Predictions of a model fitted to DFT for known or invented materials (not simulated directly):

crystal  space group  theory  result
C10H10BrRuO3S  P-1  ML-r²SCAN with spin–orbit coupling  spin-splitting energy ΔE (VB) 0.00 meV
Cs2NpO2(SeO4)2  P2_1/c, no. 14  ML-r²SCAN+U  predicted lowest direct bandgap 2.28 eV
SrZrV2O8 (strontium zirconium vanadium oxide)  P-3m1, no. 164  ML-r²SCAN shifted to the HSE06 gap  Abbe number (ν_d) 25.2
In0.25Ga0.75As/AlAs0.875P0.125 on InP(110)  -  ML-HSE06 with spin–orbit coupling  predicted energy gap of AlAs0.875P0.125 1.72 eV